Values estimated by a neural network (not simulated directly):

orthorhombic PtF4 (100) on top of orthorhombic ScAlN2 (010) [wurtzite (10-10)] by ML-r²SCAN+rVV10 with HSE06 band edges => valence offset (film less substrate) -0.73 eV
CaFe2O4-type SrIn2O4 (001) on top of monoclinic As2Se3 (010) by ML-r²SCAN+rVV10 with HSE06 band edges => valence offset (film less substrate) -1.83 eV
a-Si–Hf–Al–O–N (29.5 at.% Si, 7.5 at.% Hf, 4.6 at.% Al, 14 at.% O and 44.5 at.% N) by ML-r²SCAN+rVV10 (remark: a learned potential made the glass) => Young's modulus 196 GPa
BiPO4 (P21/c) by ML-r²SCAN => electronic permittivity by r2SCAN 4.13
amorphous Ti0.7Sn0.3O1.71N0.19 on GaN by ML-r²SCAN with hybrid band edges (remark: a learned potential made the glass; this method failed a lab check) => electron barrier 0.31 eV
amorphous TiCoBP alloy (atomic ratio Ti:Co:B:P = 74:4:12:10) by ML-r²SCAN (remark: a learned potential made the glass; the modulus is about 15% above a fully relaxed glass's) => Young's modulus 131 GPa
(001)-oriented Zn6RuBi2 surface (P21/c) by ML-r²SCAN => work function 4.11 eV
BiAtO2 (R-3m) by ML-r²SCAN => formation energy -0.66 eV/atom
solid solution of magnesium in silver at a temperature of 550 K by ML-r²SCAN => free energy of segregation to grain boundaries -0.14 eV
Cs2GeSe4 (C2/m) by ML-r²SCAN+rVV10 => bulk modulus 15.7 GPa
Ti5Ga2As (I4/mcm) by ML-r²SCAN => predicted band gap 0.00 eV
amorphous SiO2/HfO2 with a mixed-oxide dipole layer (75% In, 25% C) by ML-r²SCAN (remark: a learned potential made the glass; this method failed a lab check; the HfO2 is largely crystalline) => threshold shift -0.155 V
PrTaSb (F-43m) by ML-r²SCAN => formation energy -0.42 eV/atom
Hf (hafnium) (P63/mmc), Ru at infinite dilution by ML-r²SCAN => heat of solution from its element 0.50 eV
(111)-oriented PbGa2Te4 surface (I422) by ML-r²SCAN+rVV10 => ionization energy 5.41 eV
GdCo4Ga (Cmmm) by ML-r²SCAN => bulk modulus 131 GPa
film of crystalline Nb3VN4 on amorphous Al2O3 by ML-r²SCAN (remark: a learned potential made the glass; this method failed a lab check) => effective work function 3.54 eV
NiMg2F6 (C2/m) by ML-r²SCAN (remark: without LO-TO splitting) => highest zone-center phonon frequency 547 cm-1
cation-ordered rock-salt Li3NbO4 (110) on top of monoclinic Nb2O5 (001) by ML-r²SCAN+rVV10 with HSE06 band edges => valence offset (film less substrate) 0.18 eV
K2MnFe6Mo3Se2O24 (P21/c) by ML-r²SCAN+U => shear modulus 27.6 GPa
La2Pt4AlSi3 (P-4m2) by ML-r²SCAN => plasma frequency 4.31 eV
Ga2SiSe (I-42d), Ga vacancy defect (Vac(Ga)), growth conditions giving the lowest defect formation energy by ML-r²SCAN with HSE06 band edges (remark: further charges may be stable) => formation energy with Fermi level in mid gap 1.83 eV
amorphous Si94P6 oxynitride with 25% N by ML-r²SCAN+rVV10 (remark: a learned potential made the glass) => density 2.46 g/cm³
Y6MnIn2FeS14 (P21) by ML-QSGW => predicted band gap 2.38 eV